Sr2CsIO6 [R-3] | ML-DFT-r2SCAN | conduction-band effective mass: 0.64 m0